ML-r2SCAN with HSE06 band edges gives AlGaN2(0001) covered by Nb3Pt (remark: this method failed a lab check) a hole barrier of 2.90 eV.

ML-r2SCAN with HSE06 band edges gives SiGe(100) covered by CrP2 (remark: this method failed a lab check) a hole barrier of 0.36 eV.

ML-r2SCAN with HSE06 band edges gives TiSb2 on InAs(001) (remark: this method failed a lab check) a hole barrier of 0.69 eV.

ML-r2SCAN with HSE06 band edges gives c-BN(110) covered by PtSn4 (remark: this method failed a lab check) a hole barrier of 3.55 eV.